Calculated results with some random noise added

Within approximate DFT-HSE06, the Hᵢ–C_N pair in wurtzite GaN is found to have a pair binding energy (positive = bound) for neutral pair from neutral constituents of 3.97 eV.
The Liᵢ–S_O pair in monoclinic HfO₂ in P2₁/c was studied in approximate DFT-HSE06 (remark: some electrons of S_O–Li_i(0) may be the host's own; a level of S_O–Li_i may be missing), where its pair binding energy (positive = bound) for S_O⁰ + Liᵢ⁰ ⇌ (S_O–Liᵢ)⁰ equals 0.68 eV.
The Y_Al–Ge_Al pair in alpha-Al₂O₃ in R3̄c was studied in approximate DFT-HSE06, where its ε(+1/-1) − E_v equals 5.61 eV.